Estimates, from a fitted model

# ML-estimated static dielectric constant; ML-estimated high-frequency dielectric constant; ML-estimated bulk modulus [GPa]
Na3W2Cl15 | 6.2 3.5 12.3
Pr6W2SO19N2 | 15.6 3.9 106
Ba2Nb0.9InSb0.1Mo0.02O6.06 | 30.6 4.5 148
SbF2N | 11.5 3.3 18.4
Ge0.15Si1.85N2O | 6.4 3.2 137
Rb3V4Cl3O19 | 8.1 3.2 21.9
SiPbSe3 | 21.8 8 32.0
Sr3CaAs2O9 | 11.6 3.1 87
B2W2O7 | 10.1 4.8 234
Ba3LaP3O12 | 10.4 3.0 80
TbTiNbO6 | 28.3 4.9 151
Sr2TeMnS6 | 13.9 6.2 40.8
NiPbO2 (nickel lead oxide) [Fm-3m] | 22.4 6.2 73
Dy3O4 (dysprosium oxide) | 13.0 3.8 146
SeF6 | 3.59 1.9 6.9
Sr2AlPO6 | 13.8 3.3 178
FeMn3Na2O8 (iron manganese sodium oxide) | 12.6 4.8 100
SrV2O4 (strontium vanadium oxide) | 13.3 4.8 146
BeCr2Te4 (beryllium chromium telluride) | 13.8 12 51
Rb2MnW2H4O10 | 8.2 3.1 36.6
Ba2ZnGe2S7 | 8.8 4.6 42.0
Ca2Cr3Ho3O16P2 | 12.8 3.7 150
NiGa2Cl8 (nickel gallium chloride) | 4.56 3.0 14.2
Sr4NdB3O10 | 11.0 3.0 85